- glassy (SiO2)0.641(La2O3)0.282(SrO)0.077: ML-DFT (r2SCAN) (remark: a learned potential made the glass) formation energy per atom -3.4 eV per atom
- glassy (SiO2)0.64(La2O3)0.124(TiO2)0.236: ML-DFT (r2SCAN) (remark: a learned potential made the glass) formation energy per atom -3.1 eV per atom